Surrogate-model predictions

surrogate r2SCAN+rVV10 run on Fe2P-type Pd₂Si(0001) covered by Ce(111) (remark: this method has passed no lab check, and failed one on pairs that react) finished: separation work = 3.1 J/m^2
surrogate r2SCAN+rVV10 run on Im-3m Fe(110) on Ama2 Sr2GeSe4(100) (remark: this method failed a lab check: work of separation) finished: ideal work of separation (W_sep) = 1.18 J/m^2
surrogate r2SCAN+rVV10 run on rutile-type SnO₂(110) covered by Li(110) (remark: this method failed a lab check: a work of adhesion's change between two substrates) finished: separation work = 2.66 J/m^2
surrogate r2SCAN+rVV10 run on K₂PtCl₆(100) covered by HoN(100) finished: ideal work of separation (W_sep) = 0.38 J/m^2
surrogate r2SCAN+rVV10 run on TaN(112̄0) [P6̄m2] covered by Cu₃Al(100) finished: ideal work of separation (W_sep) = 3.27 J/m^2
surrogate r2SCAN+rVV10 run on CaSc₂O₄(001) covered by TiW(100) [bcc (100)] (remark: this method failed a lab check: work of separation) finished: ideal work of separation (W_sep) = 2.33 J/m^2
surrogate r2SCAN+rVV10 run on AuZn(110) covered by ZrGe₂(010) finished: ideal work of separation (W_sep) = 2.2 J/m^2
surrogate r2SCAN+rVV10 run on CoAsS(010) covered by ZrRu(111) (remark: this method failed a lab check: work of separation) finished: ideal work of separation (W_sep) = 2.84 J/m^2
surrogate r2SCAN+rVV10 run on BaZnO₂(0001) covered by YB₆(110) (remark: this method failed a lab check: work of separation) finished: ideal work of separation (W_sep) = 2.04 J/m^2
surrogate r2SCAN+rVV10 run on La₄O₄Se₃(100) covered by Be(101̄0) (remark: this method failed a lab check: work of separation) finished: ideal work of separation (W_sep) = 0.95 J/m^2
surrogate r2SCAN+rVV10 run on SrSn(001) covered by BaAg₅(0001) finished: ideal work of separation (W_sep) = 1.27 J/m^2
surrogate r2SCAN+rVV10 run on PtSn(101̄0) covered by HoAs(100) finished: ideal work of separation (W_sep) = 1.25 J/m^2
surrogate r2SCAN+rVV10 run on B₆P(101̄1) covered by Zn₂V₂O₇(110) finished: ideal work of separation (W_sep) = 2.69 J/m^2
surrogate r2SCAN+rVV10 run on Sc₂C(0001) covered by Y₄C₅(010) finished: ideal work of separation (W_sep) = 3.02 J/m^2
surrogate r2SCAN+rVV10 run on P-3m1 PdTe2(0001) on P6322 Ni3N(11-21) finished: ideal work of separation (W_sep) = 1.95 J/m^2
surrogate r2SCAN+rVV10 run on CoPt(001) covered by Nb₆C₅(111̄) finished: ideal work of separation (W_sep) = 3.97 J/m^2